Calculated results with some random noise added

approximate HSE06 predicts that the lithium-sulfur pair (Li_{i}–S_{O}) in baddeleyite-type HfO2 (remark: S_O–Li_i(+7) may not be converged; S_O–Li_i(+5) may not be converged; the host may rearrange around S_O–Li_i(+7); a level of S_O–Li_i may be missing) has an E(5+/7+) - E_VBM of 1.31 eV.
approximate HSE06 predicts that the hydrogen-fluorine pair (H_{i}–F_{O}) in α-Al2O3 has an E(0/2+) - E_VBM of 4.88 eV.